Q: What does ML-HSE give for La8V7IrO32 (P1)?
A: The estimated energy band gap is 2.2 eV.

Task: estimate the ML-r²SCAN result for Al2Ca2IrPd7 (Pmmm).
Answer: formation energy from the elements -0.7 eV per atom

Q: What does ML-r²SCAN give for ScNiSi on GaSb(001)?
A: The interfacial energy is 0.6 J m-2.

Q: What does ML-r2SCAN+rVV10 with HSE06 band edges give for the Sb (01-12)–single-layer BiOBr interface (remark: this method failed a lab check)?
A: The electron Schottky barrier is -0.3 eV.

Q: What does ML-r²SCAN give for amorphous Si87Y7Sc6 oxide (remark: a learned potential made the glass)?
A: The estimated bandgap with tail states is 4.8 eV.

Q: What does ML-r²SCAN give for TiZn3 on CdSe(10-10)?
A: The interfacial energy is 0.3 J m-2.

Task: estimate the ML-HSE06 + SOC result for HgCdTe (Hg fraction 0.5625)/CdSeTe (Te fraction 0.875), pseudomorphic on MgTe(001) (remark: this method failed a lab check).
Answer: electron barrier from Hg0.5625Cd0.4375Te into CdSe0.125Te0.875 0.6 eV

Q: What does ML-r2SCAN+U and HSE06 give for Y2NiTiO6 (R3)?
A: The εs is 20.

Q: What does ML-r2SCAN on a learned potential's paths give for Cu migration by the interstitial mechanism in YScCu2Si2 (P-3m1) (path: the easiest)?
A: The Em is 0.5 eV.

Q: What does ML-HSE06 + SOC give for GaAs0.875Sb0.125/Zn0.1875Mg0.8125S0.875Se0.125 on In0.125Ga0.875As(001) (remark: this method failed a lab check)?
A: The hole barrier from GaAs0.875Sb0.125 into Zn0.1875Mg0.8125S0.875Se0.125 is 2.3 eV.

Q: What does ML-r²SCAN give for amorphous In84Sn16 oxide (remark: a learned potential made the glass)?
A: The static dielectric constant ε0 is 16.

Q: What does ML-r2SCAN+rVV10 give for Sr2Pd2Pt2S7 (P4/m)?
A: The bulk modulus B is 76 GPa.

Q: What does ML-r2SCAN with hybrid band edges give for a-AlScO3 on a single-layer MoS2 substrate (remark: a learned potential made the glass; this method failed a lab check)?
A: The conduction band offset (AlScO3 relative to MoS2) is 2.7 eV.

Task: estimate the ML-r2SCAN+rVV10 result for SiO2 (101) (I-42d) with a tetragonal TaP (103) overlayer (remark: this method failed a lab check).
Answer: work of separation per unit area 1.8 J m-2

Task: estimate the ML-r²SCAN result for Ag3Al6Sc2Zn8 (Cm).
Answer: electrical resistivity at 300 K 22 μΩ·cm

Q: What does ML-r²SCAN give for cesium chlorate (R3m)?
A: The εs is 5.1.

Q: What does ML-r2SCAN+rVV10 give for ordered Ge0.4Si0.6Se (Amm2)?
A: The bulk modulus B is 37 GPa.

Q: What does ML-r²SCAN give for As12Ge5O25S25Si5 (P-1)?
A: The estimated energy band gap is 2.7 eV.

Task: estimate the ML-r²SCAN result for CrIO6Sr (P312) (temperature: 300).
Answer: Tr(κL)/3 of the isotopically pure material at 300 K (BTE, r2SCAN functional) 8 W/m·K

Q: What does ML-r²SCAN give for a neutral vacant Hf site in AlGe8Hf7Pt8 (F-43m) (Hf-rich)?
A: The energy of formation is 4.4 eV.

Q: What does ML-HSE give for interstitial Te in Mg17HgTe7Se11 (Cm) (remark: further charges may be stable)?
A: The (+/0) level relative to the valence band maximum is 0.6 eV.

Task: estimate the ML-r2SCAN+rVV10 result for cubic BaZrO3 (100) with a cubic SrHg (100) overlayer (remark: this method failed a lab check).
Answer: work of separation per unit area 1.2 J m-2

Q: What does ML-HSE06 + SOC give for ZnCdSe (Zn fraction 0.375)/InP, pseudomorphic on InP(001) (remark: this method failed a lab check)?
A: The electron barrier from Zn0.375Cd0.625Se into InP is 0.1 eV.

Q: What does ML-r2SCAN+rVV10 give for a-Ge0.12Si0.08As0.07Te0.73 (remark: a learned potential made the glass)?
A: The modulus of elasticity in tension is 19 GPa.

Task: estimate the ML-r2SCAN+rVV10 result for Pnma Ca2Ge(100) on Fd-3m Ge(100) (remark: this method failed a lab check).
Answer: work of separation per unit area 1.7 J m-2

Task: estimate the ML-r2SCAN with HSE06 band edges result for Na on Mg's site in Ba2MgGa2P4 (C2/m) (in the growth that favours it most) (remark: further charges may be stable).
Answer: midgap formation energy 0.3 eV

Task: estimate the ML-r²SCAN result for B4Li7O10Sr (Pmn2_1).
Answer: effective mass of holes 10 m_e

Q: What does ML-HSE give for ScSe2Y (R-3m)?
A: The estimated energy band gap is 0.0 eV.

Q: What does ML-r2SCAN+U give for O15SrV10 (Cmce) (remark: without LO-TO splitting)?
A: The ω_max(Γ) is 683 1/cm.

Task: estimate the ML-r²SCAN result for BaIn3Sr2 (Pm).
Answer: estimated energy band gap 0.0 eV

Task: estimate the ML-r²SCAN result for W3Al (Pm-3n).
Answer: bulk modulus B 273 GPa

Task: estimate the ML-r2SCAN+rVV10 result for Ir (111)/fluorite-type PbF2 (110) (remark: this method failed a lab check).
Answer: interface separation energy 0.7 J m-2